Estimates, from a fitted model

Columns: ML-estimated Debye θ [K]; ML-estimated room-temperature thermal conductivity [W/(m K)]
Mg2Cu0.99Zn0.01O3 is 632, 6.4
C1 N1 Re2 Y1 is 378, 14.3
Ga4FeGe3HCl7 is 191, 0.97
Pt2 Te8 W4 is 165, 2.17
Al1 Ta1 Ti1 is 346, 15.8
CsRb2TmHg3S6 is 160, 0.439
Ga1.68Sb0.32Se0.3 is 242, 10.5
Nb1 Sb2 Sr1 is 219, 5.8